ML estimates.

When interstitial nitrogen in SrGaGeN3 (P21) is calculated with ML-HSE (remark: further charges may be stable), the donor level (+1/0) above Ev is 1.30 eV.

When the (211) surface of Cu13Al2SnAs16 (I-42m) is calculated with ML-r²SCAN, the surface formation energy is 0.63 J/m^2.

When the Al0.5Ga0.5N0.3125P0.6875/Ga0.5625In0.4375P heterojunction grown on GaAs(001) is calculated with ML-HSE06 + SOC (remark: this method failed a lab check), the conduction band lineup (second layer measured from the first layer) is 0.16 eV.

We ran ML-r2SCAN+rVV10 on Pna21 ZnGeN2(100) on P63/mcm Sc5Si3(10-11) (remark: this method failed a lab check) and found that its work of separation W_sep is 3.06 J/m^2.

We ran ML-r²SCAN on ScGaSiO5 (Pnma) and found that its bulk modulus B is 160 GPa.

We ran ML-HSE on AgAlTeSe (C2/m) and found that its estimated bandgap is 2.05 eV.

When vanadium substituting for niobium in AlNbO4 (aluminium niobate) (C2/m) is calculated with ML-HSE (remark: further charges may be stable), the acceptor level (0/−1) above Ev is 3.21 eV.

We ran ML-r²SCAN on the neutral vanadium vacancy in intermetallic V2AlRh5 (I4/mmm) (V-rich limit) and found that its E_f is 2.38 eV.

We ran an ML model of a calculation of effective masses (r2SCAN on HSE06's structure, without spin-orbit coupling) on CaSn7Ge4O16 (P3) and found that its ⟨mh*⟩ is 1.50 mₑ.

When PdAs2 on GaSb(001) is calculated with ML-r²SCAN, the energy per unit interface area is 0.66 J/m^2.

When the (100) face of indium tungsten oxide InWO4 (P21/c) (from the bulk band edges) is calculated with ML-r2SCAN+U, the ionization potential is 5.86 eV.

We ran ML-r2SCAN+rVV10 on the TaBr2 bilayer (remark: this method failed a lab check) and found that its ideal work of separation is 0.244 J/m^2.

We ran ML-r2SCAN+U+rVV10 on V(SO4)2 (C2/m) and found that its effective mass of a hole (m*h) is 9.0 mₑ.

We ran ML-r2SCAN+rVV10 on ML InSe contacted by VTe2 and found that its ideal work of separation (unrelaxed) is 0.25 J/m^2.

When the strontium silver tin telluride SrAg2SnTe4 (Ama2) is calculated with ML-r2SCAN+rVV10, the CBM effective mass is 0.36 mₑ.

When Li on Mg's site in MgZr2TeO8 (Cmmm) is calculated with ML-r2SCAN with HSE06 band edges (remark: further charges may be stable), the acceptor level (0/−1) above Ev is 1.00 eV.

We ran ML-r²SCAN on the (012) Zr2ScNi2Ge2B3 surface (Immm) and found that its work function φ is 4.08 eV.

When the francium aluminum cobalt fluoride Fr2Al3CoF12 (C2/m) is calculated with ML-r2SCAN+U, the formation enthalpy is -3.48 eV atom⁻¹.

We ran ML-HSE on silicon-arsenic-tellurium-sulfur glass (16 at.% Si, 8 at.% As, 65 at.% Te and 11 at.% S) (remark: a learned potential made the glass) and found that its estimated band gap excluding tail states is 1.56 eV.

When the BiGaO3/PbTiO3 heterojunction grown on Sr0.5Ca0.5HfO3(001) is calculated with an ML model of a dielectric-dependent hybrid + SOC (remark: this method failed a lab check), the valence band lineup (first layer measured from the second layer) is -0.27 eV.

We ran ML-r²SCAN on intermetallic Sr2Mg16Al (R3m) and found that its plasma energy ħω_p is 3.42 eV.

We ran ML-r2SCAN+rVV10 on Pmmn Ag3Sn(001) on P63/mmc MnAs(10-11) (remark: this method failed a lab check) and found that its work of separation W_sep is 1.54 J/m^2.

When an a-PoO2/ML MoS2 stack is calculated with ML-r2SCAN with hybrid band edges (remark: a learned potential made the glass; this method failed a lab check), the electron tunneling barrier is 0.45 eV.

When amorphous As74La26 oxide is calculated with ML-r²SCAN (remark: a learned potential made the glass), the estimated energy gap including band tails is 3.53 eV.